{"formula": "a-SiO2/a-HfO2 (oxide layer: 75% Ra + 25% Be)", "xc": "ML-r2SCAN", "remark": "a learned potential made the glass; this method failed a lab check; the HfO2 is largely crystalline", "Vth shift [V]": -0.97}
{"formula": "a-SiO2/a-HfO2 (oxide layer: 75% Mg + 25% Yb)", "xc": "ML-r2SCAN", "remark": "a learned potential made the glass; this method failed a lab check; the HfO2 is largely crystalline", "Vth shift [V]": -0.33}
{"formula": "amorphous SiO2/HfO2 interface with 3.6×10¹⁴ protactinium atoms per cm² added as an oxide layer", "xc": "ML-r2SCAN", "remark": "a learned potential made the glass; this method failed a lab check; the HfO2 is largely crystalline", "Vth shift [V]": -0.21}
{"formula": "amorphous SiO2/HfO2 with an oxide layer of 75% Pa and 25% Ti", "xc": "ML-r2SCAN", "remark": "a learned potential made the glass; this method failed a lab check; the HfO2 is largely crystalline", "Vth shift [V]": -0.18}
{"formula": "a-SiO2/a-HfO2 (oxide layer: 75% Ge + 25% V)", "xc": "ML-r2SCAN", "remark": "a learned potential made the glass; this method failed a lab check; the HfO2 is largely crystalline", "Vth shift [V]": -0.13}
{"formula": "amorphous SiO2/HfO2 with an oxide layer of 75% Al and 25% Li", "xc": "ML-r2SCAN", "remark": "a learned potential made the glass; this method failed a lab check; the HfO2 is largely crystalline", "Vth shift [V]": -0.29}
{"formula": "amorphous SiO2/HfO2 stack with an oxide layer whose cations are 50% aluminum and 50% ytterbium at a combined areal density of 3.6×10¹⁴ cm⁻²", "xc": "ML-r2SCAN", "remark": "a learned potential made the glass; this method failed a lab check; the HfO2 is largely crystalline", "Vth shift [V]": -0.08}
{"formula": "a-SiO2/a-HfO2 (oxide layer: 75% Al + 25% V)", "xc": "ML-r2SCAN", "remark": "a learned potential made the glass; this method failed a lab check; the HfO2 is largely crystalline", "Vth shift [V]": 0.12}
{"formula": "a-SiO2/a-HfO2 (oxide layer: 75% Ti + 25% Ba)", "xc": "ML-r2SCAN", "remark": "a learned potential made the glass; this method failed a lab check; the HfO2 is largely crystalline", "Vth shift [V]": -0.50}
{"formula": "a-SiO2/a-HfO2 (oxide layer: 75% Tl + 25% Nb)", "xc": "ML-r2SCAN", "remark": "a learned potential made the glass; this method failed a lab check; the HfO2 is largely crystalline", "Vth shift [V]": -0.98}
{"formula": "amorphous SiO2/HfO2 interface with 3.6×10¹⁴ holmium atoms per cm² added as an oxide layer", "xc": "ML-r2SCAN", "remark": "a learned potential made the glass; this method failed a lab check; the HfO2 is largely crystalline", "Vth shift [V]": -0.34}
{"formula": "a-SiO2/a-HfO2 (oxide layer: 75% C + 25% Y)", "xc": "ML-r2SCAN", "remark": "a learned potential made the glass; this method failed a lab check; the HfO2 is largely crystalline", "Vth shift [V]": -0.50}